Within ML-r2SCAN with HSE06's shift, amorphous Ge31As26Se22S21 (remark: a learned potential made the glass; this method failed a lab check) is found to have an estimated optical gap E_opt from Tauc extrapolation of 1.18 eV.
Within ML-r2SCAN with HSE06's shift, amorphous P68Si17Ge15 oxide (remark: a learned potential made the glass; this method failed a lab check) is found to have an estimated optical gap E_opt from Tauc extrapolation of 6.04 eV.
amorphous hafnium strontium silicon oxide (Hf0.64Sr0.21Si0.15O1.79) was studied in ML-r2SCAN with HSE06's shift (remark: a learned potential made the glass; this method failed a lab check), where its estimated optical gap E_opt from Tauc extrapolation equals 5.67 eV.
Within ML-r2SCAN with HSE06's shift, HfSiBiOxNy glass (Hf:Si:Bi = 50:29:21, O:N = 53:47) (remark: a learned potential made the glass; this method failed a lab check) is found to have an estimated optical gap E_opt from Tauc extrapolation of 3.22 eV.